Surrogate-model predictions

We ran ML-estimated r²SCAN+rVV10 on orthorhombic Nb₂B₃(010)/tetragonal NiF₂(110) (remark: this method failed a lab check: work of separation) and found that its W_sep is 1.33 J/m2.
When hexagonal NdGa₂(101̄2)/orthorhombic PtSi(100) is calculated with ML-estimated r²SCAN+rVV10, the W_sep is 2.66 J/m2.
We ran ML-estimated r²SCAN+rVV10 on the Co(0001)–wurtzite-structured GaN(101̄0) interface (remark: this method failed its lab check) and found that its W_sep is 2.42 J/m2.
We ran ML-estimated r²SCAN+rVV10 on Fd-3m LaPt2(110) on Fm-3m Pt(110) and found that its W_sep is 4.43 J/m2.
We ran ML-estimated r²SCAN+rVV10 on Fm-3m Ir(100) on R-3m CuFeO2(01-12) (remark: this method failed a lab check: work of separation) and found that its W_sep is 2.4 J/m2.
When the Al(111)–ZrO₂(001) (baddeleyite type) interface is calculated with ML-estimated r²SCAN+rVV10 (remark: this method failed a lab check: a work of adhesion's change between two substrates), the W_sep is 1.28 J/m2.
We ran ML-estimated r²SCAN+rVV10 on hexagonal LaCu₂(101̄1)/cubic CsPbCl₃(110) (remark: this method failed a lab check: work of separation) and found that its W_sep is 0.91 J/m2.
When monoclinic Ni₃Sn₄(201̄)/cubic Co₂MnSi(110) is calculated with ML-estimated r²SCAN+rVV10, the W_sep is 2.71 J/m2.